Estimates for ideal, clean interfaces

Calculations on tetragonal zirconium monosulfide (001) deposited on tetragonal Sr2Nb5O9(001) with estimated r²SCAN+rVV10 yield a work of separation of 0.91 J/m².
Calculations on cubic vanadium nitride (100) deposited on hexagonal molybdenum phosphide (0001) with estimated r²SCAN+rVV10 yield a work of separation of 3.73 J/m².
With estimated r²SCAN+rVV10, we obtain for orthorhombic Hf3AlN(001) deposited on cubic HfRu(110) a work of separation of 3.62 J/m².
With estimated r²SCAN+rVV10, we obtain for cubic LaRu2(111) deposited on tetragonal barium peroxide (001) (remark: this method failed a lab check: work of separation) a work of separation of 3.34 J/m².
With estimated r²SCAN+rVV10, we obtain for I41/a SrMoO4(001) on I-42d CuBSe2(101) a work of separation of 0.66 J/m².
With estimated r²SCAN+rVV10, we obtain for cubic HoTl(111) deposited on cubic TiIr3(111) a work of separation of 3.49 J/m².
With estimated r²SCAN+rVV10, we obtain for Ca(111) on Li-ended LiAlO2(101) (γ-LiAlO2 structure) (remark: this method failed a lab check: a work of adhesion's change between two substrates) a work of separation of 0.72 J/m².
Calculations on rhombohedral silver indium oxide (11-20) deposited on cubic gallium nitride (100) with estimated r²SCAN+rVV10 yield a work of separation of 1.85 J/m².